Rough figures, taken from calculations and perturbed at random

1. ferroelectric orthorhombic hafnium(IV) oxide, strontium replacing hafnium complexed with strontium replacing hafnium (Sr_Hf–Sr_Hf): approximate HSE06 binding energy (positive if they attract) (Sr_Hf(-2) + Sr_Hf(-2) → Sr_Hf–Sr_Hf(-4)) -0.75 eV